Rough figures, taken from calculations and perturbed at random.

Note on a film of FeAl6(001) on ZrPtGe(100): ideal work of separation with approximate r²SCAN+rVV10 is 3.97 J/m².
Question: For a film of hexagonal ZnS(10-10) [4H polytype] on tetragonal PbTiO3(100), what is the ideal work of separation in approximate r²SCAN+rVV10? Answer: 0.92 J/m².
Within the approximate r²SCAN+rVV10 approximation, the ideal work of separation for Al(111) on a rock salt-structured TiN(001) substrate (remark: this method failed its lab check) takes the value 1.10 J/m².
In the approximate r²SCAN+rVV10 description of a film of ZrGe(001) on BeO(10-10) (remark: this method failed a lab check: work of separation), the ideal work of separation is about 0.5 J/m².
For the ideal work of separation for a film of TiO2(100) [P42/mnm] on MgB4(101), the approximate r²SCAN+rVV10 value is 1.09 J/m².
Here the ideal work of separation for P4/mmm BaNb4O6(100) on I4/m Ti5Te4(110) is given by approximate r²SCAN+rVV10 as 1.0 J/m².
